Surrogate-model predictions

estimated r²SCAN+rVV10 gives a film of hexagonal Hf₃Al₃C₅(0001) on orthorhombic AgCuS(010) (remark: this method failed a lab check: work of separation) a work of separation of 2.17 J/m².
estimated r²SCAN+rVV10 predicts that In(101) bonded to PtSi(210) (MnP structure) (remark: this method has passed no lab check, and failed one on pairs that react) has a work of separation of 1.6 J/m².
estimated r²SCAN+rVV10 gives CuZn(110) bonded to HfC(110) (rock salt structure) (remark: this method has passed no lab check, and failed one on pairs that react) a work of separation of 3.47 J/m².
estimated r²SCAN+rVV10 predicts that a film of orthorhombic CsPbBr₃(010) on tetragonal PrOCl(001) has a work of separation of 0.38 J/m².
estimated r²SCAN+rVV10 gives Fd-3m MgAl2O4(100) on P-43m Cu3TaS4(100) a work of separation of 1.01 J/m².
estimated r²SCAN+rVV10 predicts that Y(0001) on B-ended ReB2(0001) (rhenium diboride structure) (remark: this method has passed no lab check, and failed one on pairs that react) has a work of separation of 3.84 J/m².
estimated r²SCAN+rVV10 predicts that a film of cubic MgSe(100) on kesterite Cu₂ZnGeTe₄(100) has a work of separation of 0.2 J/m².
estimated r²SCAN+rVV10 predicts that a film of cubic NbO(110) on cubic BaS(100) (remark: this method failed a lab check: work of separation) has a work of separation of 0.74 J/m².
estimated r²SCAN+rVV10 predicts that Ni(111) bonded to Y₂SiO₅(001) (X2 oxyorthosilicate structure) (remark: this method failed a lab check: a work of adhesion's change between two substrates) has a work of separation of 1.18 J/m².
estimated r²SCAN+rVV10 gives a film of orthorhombic Ni₃B(010) on rhombohedral RbPrSe₂(0001) (remark: this method failed a lab check: work of separation) a work of separation of 0.59 J/m².
estimated r²SCAN+rVV10 gives a film of rhombohedral LaCuO₂(011̄2) on orthorhombic OsP₂(001) a work of separation of 1.35 J/m².
estimated r²SCAN+rVV10 predicts that a film of tetragonal NbP(101) on antiperovskite Ti₃InN(110) has a work of separation of 4.36 J/m².
estimated r²SCAN+rVV10 gives R3m MoS2(0001) on Fd-3m C(111) a work of separation of 0.9 J/m².
estimated r²SCAN+rVV10 predicts that a film of hcp Er(0001) on tetragonal ZrO₂(100) (remark: this method failed a lab check: work of separation) has a work of separation of 2.08 J/m².
estimated r²SCAN+rVV10 gives a film of orthorhombic CaTiO₃(001) on β-Mg₂Si(110) a work of separation of 1.27 J/m².
estimated r²SCAN+rVV10 predicts that a film of tetragonal CuInSe₂(103) on rhombohedral CaSnF₆(011̄2) has a work of separation of 0.44 J/m².